# Neural-network predictions for materials that may not exist (not first-principles results)

CsBrF2 (R-3m)
functional: ML-r2SCAN
ε∞: 2.40

Y2CuP2 (Immm)
functional: ML-PBEsol + SOC
bulk resistivity at room temperature: 29.6 μΩ cm

CeTh3O8 (0001) (R-3m)
functional: ML-r2SCAN
γ_surf: 0.94 J/m²

double-layer Bi2TeSe2
functional: ML-r²SCAN+rVV10
remark: this method failed a lab check
reversible work of separation per unit interface area: 0.291 J/m²

Sc on GaN(0001)
functional: ML-r²SCAN with HSE06 band edges
remark: this method failed a lab check
φBn: 1.24 eV

Pnnm RuSb2(110) on R-3m RbTbSe2(0001)
functional: ML-r²SCAN+rVV10
remark: this method failed a lab check
work of separation (WoS): 0.33 J/m²

CsRhNpS3 (P21/m)
functional: ML-r²SCAN+rVV10
estimated bandgap: 0.00 eV

GaSiHS (Pnma)
functional: ML-r²SCAN and r²SCAN+rVV10
εs: 8.1

Sr0.41Al0.34Si0.25O0.75N0.44 glass
functional: ML-r2SCAN
remark: a learned potential made the glass
estimated band gap including tail states: 2.60 eV

Ge38S35As27 glass
functional: ML-r²SCAN+rVV10
remark: a learned potential made the glass
Young's modulus of elasticity: 36.2 GPa

YScMg4 (F-43m), Sc interstitial migration, path: the easiest
functional: ML-r²SCAN on a learned potential's paths
migration barrier: 0.45 eV

zinc (0001)/strontium fluoride (111) interface
functional: ML-r²SCAN+rVV10 with HSE06 band edges
φBn: 3.39 eV

calcium oxide (100) (Fm-3m) grown on gadolinium oxide (110) (Ia-3)
functional: ML-r²SCAN+rVV10
remark: this method failed a lab check
work of separation (WoS): 1.05 J/m²

MgZnGa2O5 (P-1)
functional: ML-r²SCANh
εs: 9.9

Ir7Cu16TiO32 (P1)
functional: ML-r²SCAN+U
estimated bandgap: 0.06 eV

Mn2Co4Sn2C (I4/mmm)
functional: ML-r2SCAN
shear modulus μ: 74 GPa

PbSn0.25Ti0.75O3/Sr0.5Ca0.5Zr0.75Ti0.25O3 on BaZr0.5Sn0.5O3(001)
functional: an ML model of a dielectric-dependent hybrid + SOC
remark: this method failed a lab check
CBM of the second layer relative to the first layer: 1.03 eV

Si0.47Al0.43Y0.1O1.08N0.44 glass
functional: ML-HSE06
remark: a learned potential made the glass
estimated band gap including tail states: 4.47 eV

Ba2Au3Ga (Pmm2), pair of Au_Ba and Ba_Au antisite defects, charge: 0
functional: ML-r2SCAN
formation energy of a close antisite pair: 2.76 eV

Rb2PtC2 (10-10) (P-3m1) grown on tin selenide (010) (Cmcm)
functional: ML-r²SCAN+rVV10 with HSE06 band edges
VBM of the film relative to the substrate: 0.69 eV

ZnO-GeO2-TiO2 glass (33 mol% GeO2 and 13 mol% TiO2, balance ZnO)
functional: ML-r²SCAN+rVV10
remark: a learned potential made the glass
Young's modulus of elasticity: 86 GPa

1L bismuth oxyiodide/gold (111) interface
functional: ML-r²SCAN+rVV10
unrelaxed separation energy per unit area: 0.43 J/m²

Zn2InGa2TiSi2O12F (P21/m)
functional: ML-r2SCAN
estimated bandgap: 3.30 eV

Fe0.2B0.4N0.4 glass
functional: ML-r2SCAN
remark: a learned potential made the glass
volumetric mass density: 3.99 g/cm³